Values estimated by a neural network (not simulated directly):

[an ML model of a learned potential] amorphous Al41Si33Sr26 oxide: ρ_mass = 3.1 g/cm3
[an ML model of a learned potential] melt-quenched amorphous germanium-arsenic-selenium (52 at.% Ge, 7 at.% As and 41 at.% Se): ρ_mass = 4.7 g/cm3
[an ML model of a learned potential] melt-quenched amorphous gallium-antimony-tellurium-selenium (13 at.% Ga, 22 at.% Sb, 49 at.% Te and 16 at.% Se): ρ_mass = 5.6 g/cm3
[an ML model of a learned potential] melt-quenched amorphous germanium-arsenic-sulfur (17 at.% Ge, 26 at.% As and 57 at.% S): ρ_mass = 2.9 g/cm3